Read every value below as a machine-learned estimate of what the stated method would give, not as a calculation or measurement. Some random noise has been added.

ML-predicted r2SCAN+rVV10 predicts the relaxed separation energy per unit area for an overlayer of Au(111) on zinc blende-structured SiC(110) with 7.5 atoms/nm² of Mn at the buried interface (remark: this method failed its lab check) to be 2.7 J m-2.
The ML-predicted r2SCAN+rVV10 number for the interfacial work of separation (both surfaces relaxed, impurity retained by the one that binds it more strongly) of W-terminated W$_2$B(001) coated with Bi(0001), with F impurities at 1.3e15 cm⁻² at the boundary (remark: this method has passed no lab check, and failed one on pairs that react) is 0.65 J m-2.
System: the La(111)/Ti-terminated TiB$_2$(0001) boundary decorated with 6.3 atoms/nm² of C (remark: this method has passed no lab check, and failed one on pairs that react); functional: ML-predicted r2SCAN+rVV10; relaxed interfacial work of separation: about 3.92 J m-2.
ML-predicted r2SCAN+rVV10 predicts the relaxed separation work (lower of the values for leaving the impurity on the film or on the substrate) for Au(111)/Sc$_2$O$_3$(110) with O at a dose of 8.8e14 cm^-2 between film and substrate (remark: this method failed a lab check: a work of adhesion's change between two substrates) to be about 1.56 J m-2.
This section concerns Sc$_2$O$_3$(110) coated with Ba(110), with Al at a dose of 7.3e14 cm^-2 at the boundary (remark: this method failed a lab check: a work of adhesion's change between two substrates), whose relaxed work of adhesion in ML-predicted r2SCAN+rVV10 is about 1.08 J m-2.
Here the relaxed separation work for Rh(001) in contact with polar orthorhombic hafnia-structured HfO$_2$(100) across an interface containing an amount of Cl equivalent to 0.85 ML (remark: not checked against measurements) is given by ML-predicted r2SCAN as 0.45 J m-2.
What does ML-predicted r2SCAN give for the relaxed work of separation of the Ag(001)/β-gallia-structured Ga$_2$O$_3$(100) boundary decorated with 4.3 atoms of S per square nanometre (remark: not checked against measurements)? about 0.01 J m-2.
Property: relaxed separation work; system: Nb(110) on Ta-terminated tungsten carbide-structured TaN(0001) with 5.2e14 atoms/cm² of C where the two meet (remark: this method has passed no lab check, and failed one on pairs that react); ML-predicted r2SCAN+rVV10 value: about 5.9 J m-2.
Note that the ML-predicted r2SCAN relaxed separation energy per unit area for the Pt(111)/CeO$_2$(111) interface after the addition of F at a coverage of 0.85 ML (remark: not checked against measurements) is 1.3 J m-2.
Checked the ML-predicted r2SCAN separation energy per unit area (after relaxation, impurity kept on the side that minimizes the energy) for In(101) in contact with Al-terminated AlB$_2$(0001) across an interface containing N at 5.7 atoms per nm² (remark: not checked against measurements) and got 1.0 J m-2.
The ML-predicted r2SCAN+rVV10 result for the relaxed work of adhesion of the interface between Al$_3$Sc(111) and ZrC(001) containing a sheet density of 6.0e14 Cl atoms per cm² (remark: this method has passed no lab check, and failed one on pairs that react) is 0.71 J m-2.
The value we adopt for the ML-predicted r2SCAN+rVV10 interfacial work of separation (both surfaces relaxed, impurity retained by the one that binds it more strongly) of Ti$_2$N(111) coated with Pb(001), with F at 1.25 monolayer coverage at the boundary (remark: this method has passed no lab check, and failed one on pairs that react) is 0.7 J m-2.
